Machine-learning estimates, not calculations

| Compound | Method | Work per unit area to separate the interface into two free surfaces [J/m²] |
|---|---|---|
| orthorhombic Zr₃AlN(021) on a hexagonal Ho(10-11) substrate | ML-r²SCAN+rVV10 | 3.1 |